Estimated by a model fitted to DFT

| Compound | Symmetry | System | Theory | Remark | Result |
|---|---|---|---|---|---|
| tetragonal SrTiO3 | - | substitutional Si on the O sublattice beside Hf in place of one Sr atom | estimated HSE06 | - | binding energy (positive if they attract) (Hf_Sr(+2) + Si_O(+6) → Hf_Sr–Si_O(+8)) 0.27 eV |
| corundum (Al2O3) | - | single Sn atom replacing Al in the first coordination shell of a vacancy on the Al sublattice | ML-estimated HSE06 | - | binding energy with pair and constituents neutral 5.61 eV |
| cuprite Cu2O | - | C_i-Fe_i complex | estimated HSE06 | - | binding energy (positive if they attract) (C_i(-1) + Fe_i(+1) → C_i–Fe_i(0)) 2.35 eV |
| 4H-SiC | - | one In atom in place of a host C atom and the N_Si substitutional defect on neighbouring sites | ML-estimated HSE06 | shallow levels aren't counted | transition level above valence band (+1/0) 1.01 eV |
| bulk 2H-WS2 | - | Cl on S's site next to Mg on W's site | ML-predicted HSE06 | shallow levels aren't counted | distance of the -1/-2 level below the conduction band 0.9 eV |
| YOF | R-3m | interstitial Sn atoms with charge 0, rhombohedral | ML-estimated r2SCAN | - | migration energy 1.36 eV |
| HfZrO4 | Pc | O on the Zr site paired with a missing Hf atom, an ordered alloy | ML-predicted HSE06 | - | binding energy (Fermi level at the host's own trapped hole's level) 0.33 eV |
| silicon | - | Cl on Si's site next to interstitial Mn | ML-predicted HSE06 | shallow levels aren't counted | energy of the +1/0 transition above the valence band top 0.76 eV |